Machine-learning estimates, not calculations

* I4/mmm SrGa4(101) on Pm-3m LaPd3(110): surrogate r2SCAN+rVV10 work of separation 2.88 J/m²
* cubic BeTe (111)B covered by cubic InP (111)A: surrogate r2SCAN+rVV10 work of separation 1.94 J/m²
* orthorhombic Ga (001) covered by cubic PrCd (110): surrogate r2SCAN+rVV10 work of separation 2.02 J/m²
* cubic K2Se (110) covered by orthorhombic CoAsS (010): surrogate r2SCAN+rVV10 work of separation 0.44 J/m²
* F-43m CuI(110) on P4/nmm AgLaOS(001): surrogate r2SCAN+rVV10 work of separation 0.72 J/m²
* P63/mmc Ta4AlC3(0001) on Fd-3m Si(100): surrogate r2SCAN+rVV10 (remark: this method failed a lab check: work of separation) work of separation 3.86 J/m²
* hexagonal Ta4AlC3 (0001) covered by orthorhombic Fe3C (110): surrogate r2SCAN+rVV10 work of separation 4.6 J/m²
* hexagonal Ta5N6 (0001) covered by hexagonal Ni3N (0001): surrogate r2SCAN+rVV10 work of separation 3.42 J/m²
* orthorhombic CaSnO3 (010) covered by orthorhombic Nb2C (011): surrogate r2SCAN+rVV10 (remark: this method failed a lab check: work of separation) work of separation 3.06 J/m²
* R-3m HgIn(10-14) on Cmcm LaRh(001): surrogate r2SCAN+rVV10 work of separation 2.19 J/m²
* monoclinic Ga2O3 (100) covered by rhombohedral RbNdS2 (10-14): surrogate r2SCAN+rVV10 work of separation 0.6 J/m²
* tetragonal Pt2Si (101) covered by orthorhombic HfTe5 (010): surrogate r2SCAN+rVV10 work of separation 0.87 J/m²
* cubic SrZrO3 (100) covered by tetragonal Hf3Te2 (001): surrogate r2SCAN+rVV10 (remark: this method failed a lab check: work of separation) work of separation 0.45 J/m²
* cubic Li2Se (111) covered by cubic Cu (111): surrogate r2SCAN+rVV10 (remark: this method failed a lab check: work of separation) work of separation 0.71 J/m²
* rhombohedral RbTmO2 (0001) covered by tetragonal Pt2Si (100): surrogate r2SCAN+rVV10 (remark: this method failed a lab check: work of separation) work of separation 0.49 J/m²
* I41md NbAs(101) on I-42d CuAlS2(101): surrogate r2SCAN+rVV10 (remark: this method failed a lab check: work of separation) work of separation 1.68 J/m²
* Fm-3m Co(111) on Cmcm TiSi2(010): surrogate r2SCAN+rVV10 work of separation 4.57 J/m²
* orthorhombic Ca2Si (001) covered by rhombohedral SbI3 (10-11): surrogate r2SCAN+rVV10 work of separation 1.36 J/m²
* P-43m Cu3VSe4(100) on Pnnm FeP2(101): surrogate r2SCAN+rVV10 work of separation 1.23 J/m²
* hexagonal Ru (10-10) covered by orthorhombic Pd2B (101): surrogate r2SCAN+rVV10 work of separation 4.2 J/m²
* rhombohedral Bi2Se3 (0001) covered by cubic Nb3Te (111): surrogate r2SCAN+rVV10 (remark: this method failed a lab check: work of separation) work of separation 2.38 J/m²
* I41/amd Sn(110) on I4/mmm WSi2(001): surrogate r2SCAN+rVV10 work of separation 1.71 J/m²
* tetragonal LaCuOSe (102) covered by orthorhombic BiTi8O7 (010): surrogate r2SCAN+rVV10 (remark: this method failed a lab check: work of separation) work of separation 1.09 J/m²
* cubic ThRh3 (110) covered by tetragonal V3B2 (201): surrogate r2SCAN+rVV10 work of separation 5.32 J/m²
* tetragonal Cu2ZnGeS4 (001) covered by cubic K3AuO (110): surrogate r2SCAN+rVV10 work of separation 0.83 J/m²
* cubic ThTe (110) covered by cubic V3Si (100): surrogate r2SCAN+rVV10 work of separation 2.41 J/m²
* hexagonal Mg (0001) covered by orthorhombic CaTi2O4 (021): surrogate r2SCAN+rVV10 work of separation 2.1 J/m²
* cubic Rh (111) covered by cubic TaN (100): surrogate r2SCAN+rVV10 work of separation 4.38 J/m²
* orthorhombic TiGe2 (111) covered by hexagonal Re (10-10): surrogate r2SCAN+rVV10 work of separation 3.72 J/m²
* Fd-3m MgCu2(111) on Fm-3m DyH2(111): surrogate r2SCAN+rVV10 work of separation 2.03 J/m²
* tetragonal Mn2Au (001) covered by orthorhombic HfSi (001): surrogate r2SCAN+rVV10 work of separation 3.1 J/m²
* Sr(111) on Mg-ended KMgF3(001) (cubic perovskite structure): surrogate r2SCAN+rVV10 (remark: this method failed a lab check: a work of adhesion's change between two substrates) work of separation 0.41 J/m²